Properties predicted by machine learning for possibly hypothetical materials:

We ran ML-HSE06 + spin-orbit coupling on the junction between In0.4375Al0.5625P0.625Sb0.375 and MgS1−xSex (x = 0.8125), pseudomorphic on InP(001) (remark: this method failed a lab check) and found that its conduction band step from In0.4375Al0.5625P0.625Sb0.375 to MgS0.1875Se0.8125 is 0.07 eV.
We ran ML-HSE06 + spin-orbit coupling on the junction between Al0.5625Ga0.4375As0.6875P0.3125 and Si1−xGex (x = 0.71875), pseudomorphic on GaAs(001) (remark: this method failed a lab check) and found that its conduction band step from Al0.5625Ga0.4375As0.6875P0.3125 to Si0.28125Ge0.71875 is -0.12 eV.
When the junction between AlSb and GaAs, pseudomorphic on GaSb(001) is calculated with ML-HSE06 + spin-orbit coupling (remark: this method failed a lab check), the conduction band step from AlSb to GaAs is -1.17 eV.
We ran ML-HSE06 + spin-orbit coupling on the junction between In0.0625Ga0.9375As0.125P0.875 and GaP, pseudomorphic on In0.375Al0.625As(001) (remark: this method failed a lab check) and found that its conduction band step from In0.0625Ga0.9375As0.125P0.875 to GaP is -0.09 eV.